Surrogate-model predictions

| Compound | Space group | Case | Theory | Remark | Result |
|---|---|---|---|---|---|
| alpha-quartz SiO2 | P3221 | C on Si's site next to interstitial Fe | surrogate DFT-HSE06 | - | pair binding energy (positive means attraction) for C$_{\mathrm{Si}}^{0}$ + Fe$_{\mathrm{i}}^{-}$ -> (C$_{\mathrm{Si}}$–Fe$_{\mathrm{i}}$)$^{-}$ 1.97 eV |
| monoclinic ZrO$_2$ | No. 14 | (Ni$_{\mathrm{i}}$ + Mg$_{\mathrm{Zr}}$) complex | surrogate DFT-HSE06 | - | pair binding energy (positive means attraction) for Mg$_{\mathrm{Zr}}^{2-}$ + Ni$_{\mathrm{i}}^{2+}$ -> (Mg$_{\mathrm{Zr}}$–Ni$_{\mathrm{i}}$)$^{0}$ 1.7 eV |
| monoclinic HfO$_2$ | - | (B$_{\mathrm{Hf}}$ + Ag$_{\mathrm{Hf}}$) complex | estimated DFT-HSE06 | - | pair binding energy (positive means attraction) for neutral defects 1.41 eV |
| Si | - | (Na$_{\mathrm{i}}$ + N$_{\mathrm{i}}$) complex | ML-predicted DFT-HSE06 | - | pair binding energy (positive means attraction) for neutral defects 1.48 eV |
| monoclinic ZrHfO$_4$ | No. 7 | (Va$_{\mathrm{Hf}}$ + La$_{\mathrm{Hf}}$) complex, an ordered alloy | ML-DFT-HSE06 | - | pair binding energy (positive means attraction) for neutral defects 1.22 eV |
| zircon (ZrSiO$_4$) | - | (Sn$_{\mathrm{Zr}}$ + Mg$_{\mathrm{Si}}$) complex | ML-DFT-HSE06 | shallow levels aren't counted | E(0/−) - E$_{VBM}$ 1.49 eV |
| rhombohedral AlLaO$_3$ | - | (F$_{\mathrm{i}}$ + Ag$_{\mathrm{La}}$) complex | ML-estimated DFT-HSE06 | shallow levels aren't counted | E(+/0) - E$_{VBM}$ 0.29 eV |
| cubic C | No. 227 | Cu$_{\mathrm{i}}$ migration, diamond-cubic, charge state +2 | ML-predicted DFT-r2SCAN | - | migration barrier 0.71 eV |